Machine-learning estimates, not calculations

Si-I, oxygen–chromium complex (O_i–Cr_i) | estimated HSE | association energy (Cr_i[0] + O_i[0] -> (Cr_i-O_i)[0], positive means attraction): 0.55 eV